Compound & Theory & Gibbs energy of GB segregation [eV] \\
\hline
solid solution of lead in platinum at a temperature of 550 K & ML-r2SCAN meta-GGA & -0.59 \\
Hg in Ta at 850 K & ML-r2SCAN meta-GGA & -0.48 \\
Nb in hcp Co at 500 K & ML-r2SCAN meta-GGA & -0.49 \\
solid solution of thallium in molybdenum at a temperature of 450 K & ML-r2SCAN meta-GGA & -1.39 \\